formula; space group; case; method; remark; result
tetragonal InGaSb2(100) [zincblende (110)] covered by 4H SiC(0001)B; -; -; ML-r2SCAN+rVV10 with HSE06 band edges; -; valence band lineup (SiC measured from InGaSb2) -1.5 eV
rhombohedral lanthanum tungsten oxide La6WO12; R-3; V_W; ML-r2SCAN with HSE06 band edges; further charges may be stable; ε(+/0) − Ev 1.5 eV
monoclinic calcium manganese silicide Ca2MnSi2; C2/m; -; ML-DFT-r2SCAN; -; plasma energy 1.0 eV
CaSnTeO6; P-31c; -; ML-r2SCAN+U; -; effective hole mass 7 m_e
CaBi2P2; P21/m; Ca migration by the vacancy mechanism, charge: 2, path: the easiest; ML-r2SCAN+rVV10 on a learned potential's paths; -; E_mig 1.3 eV
orthorhombic SrMg26Sn3Ir6Au; Cmmm; -; ML-DFT-r2SCAN; -; ΔEf -0.3 eV/atom
HfO2–Al2O3–ZrO2 glass (64.4 mol% HfO2, 14.9 mol% Al2O3, 20.7 mol% ZrO2); -; -; ML-r2SCAN+rVV10; a learned potential made the glass; formation energy per atom (E_form) -3.6 eV/atom
monolayer GeS/Ru(11-20); -; -; ML-r2SCAN+rVV10; -; ideal work of separation (unrelaxed) 4.9 J/m^2